Within ML-DFT-HSE06, orthorhombic TlAgThSe3 (No. 63) is found to have an electronic polarisability of 28 Å³ per formula unit.

AuS2F7 (P-1) was studied in ML-r2SCAN and HSE06, where its electronic polarisability equals 13 Å³ per formula unit.

Ba3ZnIrO6 (C2/c) was studied in ML-PBEsol+U, where its electronic polarisability equals 25 Å³ per formula unit.

Within ML-DFT-HSE06, cubic Ag2O (No. 225) is found to have an electronic polarisability of 7 Å³ per formula unit.

Within ML-r2SCAN and HSE06, orthorhombic B2Cu2O5 (No. 55) is found to have an electronic polarisability of 10 Å³ per formula unit.

monoclinic Th3Ni3As4 (No. 15) was studied in ML-PBEsol+U, where its electronic polarisability equals 42 Å³ per formula unit.

Within ML-DFT-HSE06, monoclinic Pr2Mo3O12 (No. 15) is found to have an electronic polarisability of 29 Å³ per formula unit.

monoclinic SnWO4 (No. 14) was studied in ML-DFT-HSE06, where its electronic polarisability equals 12 Å³ per formula unit.

orthorhombic Ba3Ga2N4 (No. 52) was studied in ML-DFT-HSE06, where its electronic polarisability equals 25 Å³ per formula unit.

Within ML-r2SCAN and r2SCAN+rVV10, monoclinic Rb3Ag2GaS4 (No. 14) is found to have an electronic polarisability of 33 Å³ per formula unit.

monoclinic CuBe5O6 (No. 12) was studied in ML-r2SCAN and HSE06, where its electronic polarisability equals 10 Å³ per formula unit.

rhombohedral NaCa3SbO6 (No. 167) was studied in ML-DFT-r2SCAN, where its electronic polarisability equals 15 Å³ per formula unit.

Within ML-DFT-HSE06, Ba2GaCuS2F2 (P-4m2) is found to have an electronic polarisability of 22 Å³ per formula unit.

Within ML-DFT-HSE06, monoclinic TlFeWF9 (No. 15) is found to have an electronic polarisability of 15 Å³ per formula unit.

monoclinic Rb3Ta2NbI2BrO18 (No. 14) was studied in ML-DFT-HSE06, where its electronic polarisability equals 44 Å³ per formula unit.

Within ML-r2SCAN+U and HSE06, monoclinic Y2Ni2O5 (No. 7) is found to have an electronic polarisability of 14 Å³ per formula unit.

Within ML-r2SCAN and r2SCAN+rVV10, rhombohedral Cs4MgBr6 (No. 167) is found to have an electronic polarisability of 38 Å³ per formula unit.

Within ML-r2SCAN and r2SCAN+rVV10, Ba2Y2Ag2TeSe3S2 (C2) is found to have an electronic polarisability of 46 Å³ per formula unit.

Within ML-r2SCAN+U and HSE06, orthorhombic Sr(VO)2(AsO4)2 (No. 43) is found to have an electronic polarisability of 20 Å³ per formula unit.

tetragonal Ga2SiTe (No. 122) was studied in ML-r2SCAN and r2SCAN+rVV10, where its electronic polarisability equals 19 Å³ per formula unit.

hexagonal Y2Se2(CN2) (No. 194) was studied in ML-DFT-HSE06, where its electronic polarisability equals 19 Å³ per formula unit.

Within ML-DFT-r2SCAN, trigonal AuAlTeO6 (No. 163) is found to have an electronic polarisability of 15 Å³ per formula unit.

triclinic MnSi12N4H8Se2Cl2 (No. 2) was studied in ML-DFT-HSE06, where its electronic polarisability equals 49 Å³ per formula unit.

Within ML-DFT-r2SCAN, Lu2SnO4 (Immm) is found to have an electronic polarisability of 14 Å³ per formula unit.

Within ML-DFT-HSE06, monoclinic CoYMo3O8 (No. 9) is found to have an electronic polarisability of 25 Å³ per formula unit.

tetragonal BaZrN2 (No. 129) was studied in ML-DFT-r2SCAN, where its electronic polarisability equals 12 Å³ per formula unit.

Rb2As2S6 (Immm) was studied in ML-DFT-HSE06, where its electronic polarisability equals 22 Å³ per formula unit.

MgPbF6 (R-3) was studied in ML-DFT-HSE06, where its electronic polarisability equals 8 Å³ per formula unit.

orthorhombic NaCoPtO4 (No. 62) was studied in ML-DFT-r2SCAN, where its electronic polarisability equals 11 Å³ per formula unit.

Within ML-DFT-HSE06, BaCaZnCl6 (Imma) is found to have an electronic polarisability of 22 Å³ per formula unit.

Within ML-r2SCAN and HSE06, SrVWO6 (P-3) is found to have an electronic polarisability of 15 Å³ per formula unit.

C2O3 (R-3c) was studied in ML-DFT-HSE06, where its electronic polarisability equals 5.0 Å³ per formula unit.